Machine-learning estimates, not calculations

Mo on C's site next to P on C's site in 4H-SiC (space group P63mc) was studied in surrogate HSE (remark: shallow levels aren't counted), where its transition level above valence band (+3/+2) equals 1.1 eV.

Na on Al's site next to Sc on Al's site in α-Al2O3 (space group R-3c) was studied in estimated HSE (remark: shallow levels aren't counted), where its transition level above valence band (+2/+1) equals 0.16 eV.